Calculated results with some random noise added

alpha-Al2O3 (R-3c), Ge_Al-La_Al complex by approximate HSE06 -> ε(+2/+1) measured down from the conduction band edge 7.79 eV
3C-SiC, B on C's site next to B on C's site by approximate HSE06 -> transition level below conduction band (+1/0) 2.2 eV
bixbyite In2O3, Mg_In-Mg_In pair by approximate HSE06 (remark: the host may rearrange around Mg_In–Mg_In(+1)) -> +1/0 transition level relative to the CBM (downward) 2.05 eV
HfZrO4 (Pc), first-neighbour pair formed by the Ta_Hf substitutional defect and an empty Zr lattice site, an ordered alloy by approximate HSE06 (remark: Ta_Hf–v_Zr can rearrange into a lower defect) -> E_C − ε(-3/-4) 0.13 eV
bulk hexagonal BN, nearest-neighbor pair of a Mg atom occupying a B site and a Mg atom occupying a B site by approximate HSE06 (remark: the host may rearrange around Mg_B–Mg_B(+1); Mg_B–Mg_B can rearrange into a lower defect) -> depth of the +1/0 level below the CBM 4.46 eV
baddeleyite-type HfO2, substitutional La on the Hf site and In on the Hf sublattice side by side by approximate HSE06 (remark: the host may rearrange around In_Hf–La_Hf(0)) -> E_C − ε(0/-2) 4.28 eV
β-Ga2O3, complex of a fluorine atom occupying an oxygen site and iron replacing a gallium atom by approximate HSE06 -> distance of the +2/+1 level below the conduction band 3.58 eV
MgO (Fm-3m), Ti in place of one Mg atom beside substitutional Na on the Mg sublattice by approximate HSE06 -> transition level below conduction band (0/-1) 0.99 eV
InGaZnO4 (P2/m), nearest-neighbor pair of a vacancy on the indium site and gallium replacing a zinc atom, an ordered alloy by approximate HSE06 (remark: Ga_Zn–v_In can rearrange into a lower defect) -> -1/-2 level below the conduction band minimum 1.16 eV
β-Si3N4, C_N substitution next to C at a Si site by approximate HSE06 -> energy of the -1/-3 transition below the conduction band bottom 1.08 eV
wurtzite ZnO, Ag atom occupying a Zn site next to Na on the Zn site by approximate HSE06 -> transition level below conduction band (0/-1) 1.42 eV
zinc-blende ZnTe, Cl_Te substitutional defect in the first coordination shell of a vacant Te site by approximate HSE06 (remark: the host may rearrange around Cl_Te–v_Te(+1)) -> distance of the +3/+1 level below the conduction band 1.7 eV